| compound | space group | case | functional | remark | result |
|---|---|---|---|---|---|
| La3Pt2Cu3 | Cmcm | (021) surface | ML-r2SCAN meta-GGA | - | surface energy per unit area 1.0 J/m² |
| LaGa₄Al | Cmmm, orthorhombic | (0 1 0) face | ML-r2SCAN meta-GGA | - | work function 4.2 eV |
| TaP(001) (I4₁md)/SrZrO₃(110) (Pm-3m) stack | - | - | ML-r2SCAN+rVV10 with HSE06 band edges | this method failed a lab check | Φ_Bn 0.7 eV |
| LiTl(110) (Pm-3m)/K₃As(0001) (P6₃/mmc) stack | - | - | ML-r2SCAN+rVV10 with HSE06 band edges | this method failed a lab check | Φ_Bn -0.1 eV |
| ThFe₁₂Sn₃Te₄ | Cmm2, orthorhombic | (1 1 0) face | ML-r2SCAN meta-GGA | - | surface energy per unit area 0.7 J/m² |
| BaGa₄O₇ | C2/c, monoclinic | Ba vacancy (V_Ba) diffusion, ion charge: 2, path: the easiest | ML-r2SCAN on a learned potential's paths | - | activation barrier for hopping 3.0 eV |
| NdCuS₂ | P2₁/c, monoclinic | - | ML-r2SCAN meta-GGA | - | high-frequency dielectric constant ε_∞ (r2SCAN) 9 |
| Zr₄Pt₂N | Fd-3m, cubic | (1 1 0) face | ML-r2SCAN meta-GGA | - | surface energy per unit area 2.1 J/m² |
| Ba₃Sc₄Cr₂O₁₂ | I4₁md, tetragonal | at T = 300 K | ML-r2SCAN+U | - | lattice thermal conductivity without isotope scattering 3 W/(m K) |
| InHfCl14 | P1 | - | ML-r2SCAN+rVV10 | - | hole mass 13 m₀ |
| NaAsSe₂ | Cc, monoclinic | - | ML-r2SCAN meta-GGA | - | estimated band-gap energy 1.3 eV |
| Dy₂OS₂ | Pnma, orthorhombic | at T = 300 K | ML-r2SCAN meta-GGA | - | lattice thermal conductivity without isotope scattering 4 W/(m K) |
| Ba₂AlSbTe₂ | Pnma, orthorhombic | (0 0 1) face | ML-r2SCAN meta-GGA | - | valence band maximum below the vacuum level 3.7 eV |
| a-C₀.₇₁H₀.₂₉ (density 1.914 g/cm³) | - | - | ML-r2SCAN+rVV10 | a learned potential made the glass | Young's modulus 155 GPa |
| Ra2NpS6 | P42/nmc | - | ML-r2SCAN meta-GGA | - | lattice contribution to the thermal conductivity at 300 K (directional average, single isotope per element, r2SCAN + BTE) 1.7 W/(m K) |
| PdH on ZnS(001) | - | - | ML-r2SCAN meta-GGA | - | interface energy per unit area 0.5 J/m² |
| Ti₁₄Mn₅Fe₂₁Ge₉ | Ibam, orthorhombic | - | ML-r2SCAN meta-GGA | - | electrical resistivity at 300 K 100 μΩ-cm |
| Si4P3 | R-3m | - | ML-r2SCAN meta-GGA | - | electrical resistivity at 300 K 20 μΩ-cm |
| Nb3Ni6Ge2Mo8 | P-62m | - | ML-r2SCAN meta-GGA | - | estimated band-gap energy 0.0 eV |
| FeAl(BO₃)₂ | R-3, rhombohedral | (0001) face, from the bulk band edges | ML-r2SCAN+U | - | valence band maximum below the vacuum level 8.3 eV |
| BaMg₂Sb₂ | P-3m1, trigonal | - | ML-r2SCAN and r2SCAN+rVV10 | - | static relative permittivity 14 |
| a-Si₀.₅₁Ta₀.₄₉O₂.₂₄₅ | - | - | an ML model of a learned potential | - | density 4.5 g/cc |
| Fm-3m RbH(100) on I4/mmm Ba2PbO4(110) | - | - | ML-r2SCAN+rVV10 | this method failed a lab check | ideal work of separation 0.5 J/m² |
| MgAuAs | F-43m, cubic | - | ML-r2SCAN meta-GGA | - | G 22 GPa |
| Ba7In2Te6F8 | C2/m | - | ML-r2SCAN meta-GGA | - | hole mass 1.0 m₀ |
| K₃BaRa₂Sc₃W₃O₁₈ | F-43m, cubic | - | ML-r2SCAN meta-GGA | - | static relative permittivity 43 |
| a-Hf₀.₈₉Al₀.₀₅Lu₀.₀₆OxNy (N/(N+O) = 0.12) | - | - | ML-r2SCAN+rVV10 | a learned potential made the glass | Young's modulus 154 GPa |
| ZnTe₀.₃₇₅S₀.₆₂₅/Si₀.₅₆₂₅Ge₀.₃₄₃₇₅Sn₀.₀₉₃₇₅ interface, coherently strained to (110)-oriented Ge | - | - | ML-HSE06 with spin–orbit coupling | this method failed a lab check | barrier height for electrons going from ZnS₀.₆₂₅Te₀.₃₇₅ to Si₀.₅₆₂₅Ge₀.₃₄₃₇₅Sn₀.₀₉₃₇₅ -0.3 eV |
| V6RhPt5 | Cmmm | - | ML-r2SCAN meta-GGA | - | formation energy from the elements -0.6 eV atom⁻¹ |
| K2Tl3H5I10 | P1 | - | ML-r2SCANh | - | static relative permittivity 13 |
| a-As₁₈Ge₅Sb₂₈Se₂₃Te₂₆ | - | - | an ML model of a learned potential | - | density 5.4 g/cc |
| Pd4AsTe3 | R-3m | (0001) surface | ML-r2SCAN meta-GGA | - | r²SCAN adsorption energy of OH 0.8 eV |